Approximate values from a learned model for possibly hypothetical materials (not calculations):

Formula, Space group, Case, Theory, Remark, Result
NaTaO3/Ba0.5Sr0.5ZrO3 interface grown on SrHf0.75Ti0.25O3(001), -, -, an ML model of a dielectric-dependent hybrid + spin-orbit coupling, this method failed a lab check, electron barrier from the first layer into the second 1.22 eV
BiMgO3, P21/m, "Bi and Mg on each other's sites, charge: 0", ML-r2SCAN+U, -, energy to exchange two nearby atoms 1.10 eV
K4Ce3ScS8, R-3m, -, ML-r2SCAN+rVV10, -, formation energy -2.11 eV per atom
IrSc3Si8, Pm-3m, -, ML-DFT (LDA), -, shear modulus 52 GPa
Pm-3m YMg(100) on Fd-3m Ge(100), -, -, ML-r2SCAN+rVV10, this method failed a lab check, work of separation 3.01 J/m²
TaMoN on Ga2AsSb(110), -, -, ML-DFT (r2SCAN), -, interface energy 0.45 J/m²
amorphous Zr85Mg15 oxide, -, -, ML-r2SCAN+rVV10, a learned potential made the glass, formation energy -3.58 eV/atom
Tl2ZnO4, Fd-3m, -, ML-DFT (r2SCAN), -, bulk modulus 133 GPa
CaLaYbSbAs, Cmm2, -, ML-DFT (r2SCAN), -, formation energy -1.35 eV per atom
LaIrBaGe2, I-4m2, -, ML-DFT (r2SCAN), -, formation energy -0.71 eV per atom
MgZrSe3, Imma, -, ML-r2SCAN+rVV10, -, hole mass 0.57 m_e
Sr6Pt(CN2)2N3(101) slab, P21212, -, ML-DFT (r2SCAN), -, surface energy 0.73 J/m²
CoSnNb2O8, C2/m, -, ML-r2SCAN+U, -, formation energy -2.41 eV per atom
Ca2AgRh2(20-1) slab, C2/m, -, ML-DFT (r2SCAN), -, surface energy 0.84 J/m²
amorphous SiO2–HfO2 dielectric stack whose Ca–La–O interlayer contains 3.6×10¹⁴ cations per square centimetre (50% Ca and 50% La), -, -, ML-DFT (r2SCAN), a learned potential made the glass; this method failed a lab check; the HfO2 is largely crystalline, threshold shift -0.789 V
Lu3Ta4In2Ge2Pd4(331) slab, Fm-3m, -, ML-DFT (r2SCAN), -, work function 3.90 eV
a-Si15.2B10.5P8.1O66.3, -, -, ML-DFT (r2SCAN), a learned potential made the glass, static dielectric constant 3.97
Hg0.375Cd0.25Mg0.375S/Zn0.875Cd0.125S0.5Te0.5 interface grown on ZnSe(001), -, -, ML-HSE06 + spin-orbit coupling, this method failed a lab check, hole barrier from the first layer into the second -1.07 eV
Ga8Ni7PdRu16, P4/mmm, -, ML-DFT (r2SCAN), -, estimated band gap 0.00 eV
monolayer HfS2 on HfTe2, -, -, ML-r2SCAN+rVV10 with HSE06 band edges, this method failed a lab check, electron barrier 0.26 eV
C24H22ClNO3, P1, -, ML-r2SCAN+rVV10, -, hole mass 12.5 m_e
SrCu2ThS4, C2/m, -, ML-DFT (r2SCAN), -, estimated band gap 1.27 eV
InGaAs (In content 56.25%)/GaAsSb (Sb content 50%) interface grown on InP(001), -, -, ML-HSE06 + spin-orbit coupling, this method failed a lab check, electron barrier from the first layer into the second 0.49 eV
SrGa2O4(110) slab, Pna21, from the bulk band edges, ML-hybrid DFT (HSE06), -, ionization energy 7.64 eV
ordered Ba1.25Ca0.75Ac, P-1, -, ML-DFT (r2SCAN), -, plasma frequency 1.26 eV
Hf2PtN4(110) slab, Im-3m, -, ML-DFT (r2SCAN), -, surface energy 1.29 J/m²
KVH2Cl8, P-1, -, ML-hybrid DFT (HSE06), -, estimated band gap 1.95 eV
Sr4Fe3IrPt4, Pm, -, ML-r2SCAN+rVV10, -, plasma frequency 2.09 eV
TiB2O5, Pbcn, "oxygen vacancy migration, ion charge: -2, path: the easiest", ML-r2SCAN on a learned potential's paths, -, migration barrier 1.00 eV
RbYTe2, P63/mmc, -, ML-hybrid DFT (HSE06), -, electronic permittivity 5.60
a-Ga22.1Mg11.9Ge7O59, -, -, ML-DFT (r2SCAN), a learned potential made the glass, static dielectric constant 10.5
HfGe4O10, Pbcn, -, ML-r2SCAN+U, without LO-TO splitting, highest zone-center phonon 875 cm⁻¹